Learned estimates of DFT results for possibly hypothetical materials (not first-principles results).

ZnMo<sub>2</sub>N<sub>4</sub>H<sub>2</sub> (10-12) in P-3m1 by ML-r²SCAN+rVV10 => ionization potential 4.2 eV
Sb<sub>2</sub>S<sub>3</sub> (211) in Pnma by ML-r²SCAN+rVV10 => ionization potential 5.7 eV